Estimates, from a fitted model

# ML-estimated elastic stiffness constant C11 [gigapascals]; ML-estimated volume per atom [Å³]; ML-estimated formation enthalpy [eV/atom]; ML-estimated Debye temperature [K]
Zr0.9Ti0.1C0.94 456 13.06 -1.05 710
La$_{5}$SbZn$_{2}$ 66 30.8 -0.55 180
CaNiSn 111 21.3 -0.51 280
Cr$_{2}$CsO$_{8}$Rb$_{3}$ 46.8 19.23 -2.10 220
BrCaCl 49.0 30.0 -2.57 210
C$_{0.994}$Mo$_{0.6}$Ta$_{0.4}$ 602 10.64 -0.37 620
Mn$_{0.1}$Co$_{0.9}$BrF 73 19.13 -1.51 210
Co2Au 241 13.11 0.09 290
As$_{0.85}$I$_{0.15}$ 54 27.0 -0.02 190
Co3Ge 281 11.36 -0.13 390
SrMn2Ga3P5 124 19.74 -0.64 330
Nb0.2W0.8 457 16.17 -0.06 360
F2 6.3 15.15 -0.22 160
Al$_{2}$Ca$_{3}$O$_{12}$Se$_{3}$ 170 12.63 -2.44 490
Ir0.4Rh0.6 491 13.87 -0.01 460
CuO$_{3}$Y 181 12.40 -2.34 480
MnAlPd2 157 14.63 -0.67 280
Cu$_{3}$Se$_{4}$Tl$_{2}$ 65 22.5 -0.24 170
Ni$_{2.9492}$Al$_{0.727}$In$_{0.1818}$Be$_{0.142}$ 233 11.52 -0.35 430
CrCoNi$_{0.96}$Pt$_{0.04}$ 255 11.46 0.00 470
Cu$_{0.93}$Au$_{0.07}$ 181 12.14 -0.02 320
Eu0.96Ca0.04O 187 17.04 -3.16 350
MnSn 108 18.71 -0.09 300
BaBr$_{0.97}$I$_{0.03}$F 69 25.4 -3.47 220
Mg5Al8Se2S15 93 20.4 -1.49 390
CoNbPr 127 19.90 -0.10 210
Ba$_{1.2}$Sr$_{1.8}$MgN$_{2}$O$_{9}$ 120 13.29 -2.09 370
Zn$_{1.1}$Pd$_{0.9}$ 213 14.47 -0.56 330
AgH$_{0.91}$F$_{0.09}$ 89 11.93 0.09 220
Cd$_{2}$Cl$_{8}$Hg$_{2}$Mg 37.8 26.0 -1.29 150
Cr7Cd2Ir3 267 14.20 -0.06 360
Ce$_{2}$EuH$_{2}$S$_{6}$ 96 20.6 -1.74 250